Estimated by a model fitted to DFT

cubic zirconium dodecaboride (100) on a tetragonal zirconia(100) substrate by estimated r2SCAN+rVV10 (remark: this method failed a lab check: work of separation) → work of separation (WoS) 1.87 J m-2